Estimates from a network trained on simulations for materials that may not exist:

[ML-r2SCAN] magnesium manganese tungsten nitride MgMnW3N5 in P3m1, (0001) slab: surface energy = 2.23 J m-2